Estimates, from a fitted model

Columns: ML-estimated formation energy [eV atom⁻¹]; ML-estimated volume per atom [Å³]; ML-estimated Debye temperature [K]
germanium dichloride (GeCl2): -0.91 26 184
YbSe3: -1.19 24 195
Au3Zn22: -0.12 15.1 262
Ru3Li: 0.05 13.5 405
Fe(AsF6)2 (P-1): -2.27 13.5 226
I3CdRb (Pnma): -1.13 40 117
O16SeSi2Y6: -3.38 12.7 499
Al5Ba6HO14: -3.23 15.2 364
Ti0.97Zr0.03H1.5: -0.46 8.3 610
NbAs0.912P0.038: -0.73 17.4 451
OsAl3: -0.48 15.6 436
TiCe2 (Pnnm): -0.07 28 175
LuSc3O6 (C2/c): -3.94 12.2 560
PtReS4: -0.47 18.2 245
Ca4Si (P4/nmm): -0.29 35 290
GdSbRh4: -0.61 16.9 262
BaCl13: -0.71 30 141
silver metagermanate (Ag2GeO3): -1.01 14.3 231
Zr2N: -1.41 16.0 417
AuCuPd: -0.14 14.5 248
SrSc: 0.01 38 209
GdAg0.08Co0.92O2.968: -2.56 10.8 440
K2Bi4Te7: -0.43 36 154
AlInCo2: -0.25 13.4 429
V3Fe5Se3O21: -1.67 13.0 373
MgSb2: -0.27 30 208
TeS4 (C2/c): -0.01 26 173
In2Hf: -0.27 22 245
Fe2La: 0.00 18.4 223
GdCs3Br6 (Fm-3m): -2.14 43 118
Zr2Pt: -0.83 20 204
CsMgTi2: 0.07 32 176